Machine-learning estimates, not calculations

GaN, Cd–Y complex (Cd$_{\mathrm{Ga}}$–Y$_{\mathrm{Ga}}$)
functional: ML-estimated DFT-HSE06
pair binding energy (positive means attraction) for (Cd$_{\mathrm{Ga}}$-Y$_{\mathrm{Ga}}$)$^{0}$ from Cd$_{\mathrm{Ga}}^{0}$ + Y$_{\mathrm{Ga}}^{0}$: 0.04 eV